Approximate values: calculated results with some random noise added.

Estimated association energy (neutral pair from neutral constituents, > 0 is attractive) for a complex of silicon incorporated on the zinc sublattice and silver incorporated on the zinc sublattice in zincite (OZn) (approximate hybrid DFT (HSE06)): 2.39 eV.
Next is a complex of a missing beryllium atom and boron incorporated on the beryllium sublattice in α-BeO (remark: some electrons of B_Be–v_Be(-5) may be the host's own; B_Be–v_Be(-5) may not be converged), where approximate DFT (r2SCAN) puts the trap level E$_{t}$ − E$_{v}$ (3−/5−) at 8.02 eV.
The approximate HSE06 (VASP, unrelaxed, k points: 2) prediction for the segregation energy E$_{seg}$ from the bulk of the Ga-for-Ge substitution at plane 4, site 3 (1 Ge + 3 Si coordination) in a-Ti$_{0.50}$(Si,Ge)0.50-on-Si$_{0.5}$Ge$_{0.5}$ contact sample 4 is about -0.70 eV.
According to approximate dielectric-dependent hybrid with spin–orbit coupling, the valence band offset of LaInO$_{3}$ with respect to SrZrO$_{3}$ for LaInO3/SrZrO3 on PrScO3(001) equals about 0.53 eV.
For a system consisting of the Si$_{0.7}$Hf$_{0.3}$O$_{2}$/GaN insulator-semiconductor interface (remark: a learned potential made the glass), the approximate r2SCAN with hybrid band edges valence band offset of GaN with respect to Si$_{0.7}$Hf$_{0.3}$O$_{2}$ is 2.32 eV.
The value we adopt for the approximate hybrid DFT (HSE06) metastable trap level E$_{t}$ − E$_{v}$ (1+/0) of a complex of hydrogen at an interstitial site and a missing arsenic atom in B3 AlAs is about 0.6 eV.
Checked the approximate DFT (r2SCAN) dopant segregation energy (interface minus Ge bulk) for GaAs on Ge(110) with S incorporated on Ge sites at the interface (areal density 1.46 × 10¹⁴ cm⁻²) (remark: another sort of site lies lower) and got about -0.5 eV.
The approximate hybrid DFT (HSE06) data give the association energy (E$_{F}$ = E$_{v}$ + E$_{g}$/2, > 0 is attractive) for a complex of a missing gallium atom and calcium incorporated on the gallium sublattice in beta-Ga$_{2}$O$_{3}$ (C2/m) (remark: Ca_Ga–v_Ga can rearrange into a lower defect; the host may rearrange around v_Ga(-2); v_Ga can rearrange into a lower defect) as 0.46 eV.
Question: For Pm-3m CsCl(110) on F-43m BAs(110), what is the valence band offset of CsCl with respect to BAs in approximate r2SCAN+rVV10 with HSE06 band edges? Answer: about -1.66 eV.
For 1L-ZrNI/1L-MoSi$_{2}$N$_{4}$ (remark: this method failed a lab check: barrier for holes), approximate r2SCAN+rVV10 with HSE06 band edges gives the valence band offset of MoSi$_{2}$N$_{4}$ with respect to ZrNI as about -0.42 eV.
Q: What is the approximate r2SCAN+rVV10 with HSE06 band edges conduction band offset of BeO with respect to SiC for a film of hexagonal BeO(11-20) on SiC(110) (F-43m)? A: 4.0 eV.
